Output of a DFT surrogate for possibly hypothetical materials:

[ML-r2SCAN meta-GGA] CaAg2O2 (No. 141), neutral calcium vacancy defect, calcium-rich environment: E_form = 7.0 eV
[ML-HSE06 hybrid DFT] K3Ba3Li3SiO8 (Pnma), neutral O vacancy, O-rich: E_form = 5.9 eV
[ML-r2SCAN meta-GGA] Fr2ZnH4 (No. 62), neutral francium vacancy defect, francium-rich environment: E_form = 3.0 eV
[ML-r2SCAN meta-GGA] Ca8In2Si (No. 71), neutral indium vacancy defect, indium-rich environment: E_form = 2.5 eV
[ML-r2SCAN meta-GGA] Ba15Rh18S14O28 (No. 161), neutral oxygen vacancy defect, oxygen-rich environment: E_form = 2.8 eV
[ML-r2SCAN meta-GGA] Ba3CeNb2Ta2O12 (Pn-3m), neutral O vacancy, O-rich: E_form = 6.7 eV
[ML-r2SCAN meta-GGA] RuPd (No. 221), neutral ruthenium vacancy defect, ruthenium-rich environment: E_form = 0.8 eV
[ML-r2SCAN meta-GGA] BAgAl2 (Cmcm), neutral Ag vacancy, Ag-rich: E_form = 0.6 eV
[ML-r2SCAN meta-GGA] Mg2MnRu5B2 (P-3), neutral Mn vacancy, Mn-rich: E_form = 2.7 eV
[ML-r2SCAN meta-GGA] Ti3SnN2 (No. 194), neutral nitrogen vacancy defect, nitrogen-rich environment: E_form = 3.3 eV
[ML-r²SCAN+rVV10] Ge3Se4 (No. 166), neutral selenium vacancy defect, selenium-rich environment: E_form = 1.0 eV
[ML-r2SCAN meta-GGA] Fe2GaB2 (Cmmm), neutral Ga vacancy, Ga-rich: E_form = 0.9 eV